crystal & symmetry & functional & m_e* [m₀] \\
\hline
Al4Lu3LaO12 & No. 2 & ML-r2SCAN meta-GGA & 1.88 \\